Machine-learning estimates, not calculations

Task: estimate the ML-estimated HSE06 result for a silicon–copper defect pair (Si<sub>C</sub>–Cu<sub>i</sub>) in 4H-silicon carbide (No. 186).
Answer: E<sub>b</sub> (neutral pair from neutral constituents, positive = bound) 0.53 eV